formula  symmetry  method  plasma frequency ωp [eV]
rhombohedral In9Cu2Mg3  No. 160  ML-r²SCAN  5.9
monoclinic Ni2Mg2Ge  No. 15  ML-r²SCAN  4.1
rhombohedral Ac2La3  No. 166  ML-r2SCAN+rVV10  3.1
Y2FeSi  Amm2  ML-r²SCAN  1.9